Estimates for ideal, clean interfaces

{"formula": "platinum silicide (011) [Pnma] on top of calcium orthovanadate (100) [C2/m]", "xc": "surrogate r2SCAN+rVV10", "remark": "this method failed a lab check: work of separation", "work of separation [J/m²]": 1.7}